Output of a DFT surrogate for materials that may not exist (not simulated directly)

With ML-r²SCAN, we obtain for ScCo5Ni7 (Imm2) an atomic volume of 11.5 Å^3/atom.